# Properties predicted by machine learning

Crystal & Symmetry & Method & E$_{form}$ [eV/atom] \\
\hline
Ho6Ga2Si3Au & R-3 & ML-r2SCAN & -0.76 \\
hexagonal Ti$_{4}$ZnC$_{2}$Bi & P$\bar{6}$m2, #187 & ML-r2SCAN & -0.63 \\
cubic GaBF$_{4}$ & F$\bar{4}$3m, #216 & ML-r2SCAN+rVV10 & -2.57 \\
Cu3TaTe3S & R3m & ML-HSE06+D3 & -0.42 \\
monoclinic IrPd$_{2}$Zr$_{3}$ & C2/m, #12 & ML-r2SCAN & -0.75 \\
tetragonal ZnAu$_{5}$Y$_{4}$ & P4/mmm, #123 & ML-r2SCAN & -0.82 \\
orthorhombic SnCu$_{2}$Hg$_{2}$Te$_{4}$ & Fmm2, #42 & ML-r2SCAN & -0.12 \\
hexagonal TiCuLa & P$\bar{6}$2m, #189 & ML-r2SCAN & 0.01 \\